Machine-learning estimates for known or invented materials (not first-principles results)

* orthorhombic SbOF (antimony(III) oxyfluoride) (#62), at 300 kelvin: ML-r²SCAN+rVV10 Γ$_{4ph}$ as a percentage of Γ$_{total}$ for heat-carrying phonons 17.8
* R$\bar{3}$m Ba$_{3}$As$_{2}$O$_{8}$ (0001) with a Fd$\bar{3}$m ScNi$_{2}$ (100) overlayer: ML-r²SCAN+rVV10 closest atomic contact across the interface 2.07 Å
* Li3Hf3RbS8 (R-3m): ML-r2SCAN energy spacing of the two uppermost valence bands 0.001 eV
* Nb (110)/Ga$_{2}$O$_{3}$ (010) (β-gallia structure) stack: ML-r²SCAN+rVV10 (remark: this method failed a lab check) effective work of adhesion min(W$_{sep}$, 2γ_metal) 3.29 J/m2
* tetragonal Hf$_{5}$Nb (#123): ML-r2SCAN heat of formation with spin-orbit effects included 0.10 eV/atom
* triclinic Tb$_{3}$TlFeCuSnS$_{9}$ (#2): ML-r2SCAN (remark: 4f moments left out) magnetic moment 0.000 μB per atom
* monoclinic LiNi(SO$_{3}$)$_{2}$ (#15): ML-r²SCAN+SOC r2SCAN gap with SOC 2.35 eV
* orthorhombic ErCoB$_{4}$ (#55): ML-r2SCAN (remark: 4f moments left out) maximum integrated spin magnetization within an atomic sphere 0.89 μB
* orthorhombic InGa$_{4}$Ge$_{3}$As$_{4}$ (#20): ML-r2SCAN elastic tensor component C$_{44}$ 37.3 GPa
* Sr2Ga2Ge (C2/m): ML-r2SCAN position of the lowest plasmon resonance 12.0 eV
* orthorhombic Hf$_{2}$Ta$_{12}$GaMo$_{6}$ (#47): ML-r2SCAN imaginary part of the interband dielectric function at 0.75 eV 67
* rhombohedral Hf$_{9}$Sc$_{3}$Cu$_{4}$Ni$_{6}$Ir$_{2}$Ru$_{12}$ (#166): ML-r2SCAN width of the photon-energy range with hyperbolic dispersion 0.000 eV